BaAl2(P2O7)2 (P-1), N on O's site, in the growth that favours it most by ML-r²SCAN with HSE06 band edges (remark: further charges may be stable) => formation energy for EF in the middle of the band gap 2.02 eV